Surrogate-model predictions

[ML-r2SCAN+rVV10] ScNi2(111) on top of TiB2(0001): ideal work of separation = 5.4 J m-2
[ML-r2SCAN+rVV10] Cu(110) on top of ZnGeN2(010) (remark: this method failed a lab check: work of separation): ideal work of separation = 2.07 J m-2
[ML-r2SCAN+rVV10] CuAu(101) on a TiSi-terminated Ti5Si3(0001) (Mn5Si3 type) substrate (remark: this method has passed no lab check, and failed one on pairs that react): ideal work of separation = 2.96 J m-2
[ML-r2SCAN+rVV10] I41md NbP(001) on Pm-3m ScPd3(110): ideal work of separation = 3.89 J m-2
[ML-r2SCAN+rVV10] CoGa3(100) on top of ThN(111): ideal work of separation = 3.03 J m-2
[ML-r2SCAN+rVV10] YH2(111) on top of GaSb(110) (remark: this method failed a lab check: work of separation): ideal work of separation = 1.09 J m-2
[ML-r2SCAN+rVV10] orthorhombic SrZrO3(001) on top of CuGaS2(101): ideal work of separation = 1.04 J m-2
[ML-r2SCAN+rVV10] Cr3C2(101) on top of CuAlSe2(101) (remark: this method failed a lab check: work of separation): ideal work of separation = 1.89 J m-2
[ML-r2SCAN+rVV10] AuZn(111) on top of CeO2(111) (remark: this method failed a lab check: work of separation): ideal work of separation = 1.42 J m-2
[ML-r2SCAN+rVV10] Pm-3m Ni3Si(111) on P-3m1 HfSe2(0001) (remark: this method failed a lab check: work of separation): ideal work of separation = 0.87 J m-2
[ML-r2SCAN+rVV10] R-3c TeO3(12-32) on P42/nmc ZrO2(101): ideal work of separation = 1.07 J m-2
[ML-r2SCAN+rVV10] TaS2(0001) on top of TeO2(101) (remark: this method failed a lab check: work of separation): ideal work of separation = 0.27 J m-2
[ML-r2SCAN+rVV10] Y2C(0001) on top of ZnSiO3(110) (remark: this method failed a lab check: work of separation): ideal work of separation = 2.71 J m-2
[ML-r2SCAN+rVV10] RuO2(100) on top of TaNi2(110): ideal work of separation = 3.95 J m-2
[ML-r2SCAN+rVV10] fcc Co(100) on top of SiO2(101) (P4_12_12) (remark: this method failed a lab check: work of separation): ideal work of separation = 1.76 J m-2
[ML-r2SCAN+rVV10] FeNi(001) on top of Nb3Te4(10-10): ideal work of separation = 1.95 J m-2
[ML-r2SCAN+rVV10] Ni3Sn4(20-1) on top of TaMoN(001): ideal work of separation = 1.52 J m-2
[ML-r2SCAN+rVV10] Ga(001) on top of InAs(111)A (remark: this method failed a lab check: work of separation): ideal work of separation = 1.27 J m-2
[ML-r2SCAN+rVV10] BaMoO3(100) on top of CaZrO3(010) (remark: this method failed a lab check: work of separation): ideal work of separation = 2.69 J m-2
[ML-r2SCAN+rVV10] Imm2 Cu2GeTe3(010) on Fd-3m HfMo2(110): ideal work of separation = 2.89 J m-2
[ML-r2SCAN+rVV10] Re(0001) on a HfN(001) (rock salt type) substrate (remark: this method has passed no lab check, and failed one on pairs that react): ideal work of separation = 3.49 J m-2
[ML-r2SCAN+rVV10] P42/mnm RuO2(101) on I4/mcm V5Si3(101): ideal work of separation = 4.44 J m-2
[ML-r2SCAN+rVV10] MgPd(111) on top of Pd(110): ideal work of separation = 3.81 J m-2
[ML-r2SCAN+rVV10] AlO2H(100) on top of SrMg2N2(10-11): ideal work of separation = 1.17 J m-2
[ML-r2SCAN+rVV10] Na(110) on top of Re(10-11): ideal work of separation = 1.59 J m-2
[ML-r2SCAN+rVV10] LuRh2(100) on top of ZrSiS(001): ideal work of separation = 1.94 J m-2
[ML-r2SCAN+rVV10] hexagonal Co(10-10) on top of Al(111): ideal work of separation = 3.81 J m-2
[ML-r2SCAN+rVV10] Fm-3m PaN(111) on Fm-3m Au(111): ideal work of separation = 3.59 J m-2
[ML-r2SCAN+rVV10] Y3Ge4(001) on top of TiGa3(112): ideal work of separation = 2.06 J m-2
[ML-r2SCAN+rVV10] Mo(111) on top of RbTmS2(10-11) (remark: this method failed a lab check: work of separation): ideal work of separation = 1.35 J m-2
[ML-r2SCAN+rVV10] Nb3Sn(110) on top of Pd(100): ideal work of separation = 5.12 J m-2
[ML-r2SCAN+rVV10] NbB(001) on top of TaN(10-11) (P-6m2): ideal work of separation = 4.07 J m-2